Estimates from a network trained on simulations for materials that may not exist (not simulated directly):

* C₁₄H₁₀O₄Sn (P-1), N replacing O, under the most favorable growth conditions for the defect: ML-r2SCAN+rVV10 with HSE06 band edges (remark: further charges may be stable) formation energy at the VBM for charge state +2 1.9 eV